crystal; space group; case; method; remark; result
amorphous Nb₀.₃Al₀.₂₆Ti₀.₂₅Zr₀.₁₉O₂.₀₂; -; -; ML-r²SCAN+rVV10; a learned potential made the glass; material density 4.35 g/cm3
Lu5Te7; C2/m; -; ML-r²SCAN; -; ωp 2.16 eV
TbGa₃; Pm3̄m, No. 221; -; ML-r²SCAN; -; bulk modulus K 74 GPa
orthorhombic KNbO₃ (010) deposited on hexagonal WSe₂ (0001); -; -; ML-r²SCAN+rVV10; this method failed a lab check; ideal work of separation 0.27 J/m2
BiPd3; P63/mmc; (10-10) surface; ML-r²SCAN; -; specific surface energy 0.92 J/m2
Ba5Mn2InBi2Pt12; I4mm; (101) surface; ML-r²SCAN; -; workfunction 3.26 eV
ReB₂ on a diamond (100) substrate; -; -; ML-r²SCAN with HSE06 band edges; this method failed a lab check; n-type SBH 4.24 eV
single-layer BiOCl in contact with TaN (110); -; -; ML-r²SCAN+rVV10 with HSE06 band edges; this method failed a lab check; n-type SBH -0.07 eV
CoPTe; P213; (210) surface; ML-r²SCAN; -; ionisation energy 5.01 eV
β-Al1.25In0.5Ga0.25O3/β-Al0.75Ga1.25O3 on β-Al0.5Ga1.5O3(001); -; -; an ML model of a dielectric-dependent hybrid + SOC; this method failed a lab check; valence band discontinuity ΔEv (positive if higher in β-Al₁.₂₅In₀.₅Ga₀.₂₅O₃) 0.04 eV
LaYO₃/Ba₀.₅Sr₀.₅HfO₃ (substrate: KNbO₃(001)); -; -; an ML model of a dielectric-dependent hybrid + SOC; this method failed a lab check; valence band discontinuity ΔEv (positive if higher in LaYO₃) 0.41 eV
Y₂GeO₅ (yttrium oxyorthogermanate); Pnma, No. 62; (201) face; ML-r²SCAN; -; ionisation energy 6.35 eV
single-layer SnO in contact with Zn (0001); -; -; ML-r²SCAN+rVV10 with HSE06 band edges; this method failed a lab check; n-type SBH 1.63 eV
Mn₃ScN₄; Pm3̄m, No. 221; -; ML-r²SCAN; -; bulk modulus K 210 GPa
MgMn₂Ga₄; C222, No. 21; -; ML-r²SCAN; -; rigidity modulus 44.5 GPa
RbLiTe; P4/nmm, No. 129; (100) face; ML-r²SCAN+rVV10; -; ionisation energy 4.06 eV